# A fitted model's guesses for real and hypothetical materials

Crystal & Symmetry & Case & Method & Result \\
\hline
Sr2RuTeO6 & P21/c & - & ML-r2SCAN+U and HSE06 & strongest infrared line 530 cm-1 \\
InGaGe₂O₇ & P2₁ & temp. 300 K & ML-DFT (r2SCAN) & lattice thermal diffusivity 2.1 mm²/s \\